{"formula": "CuBi5", "sg": "P4/mmm, tetragonal", "xc": "ML-DFT (r2SCAN)", "elastic constant (C66) [GPa]": 15.9}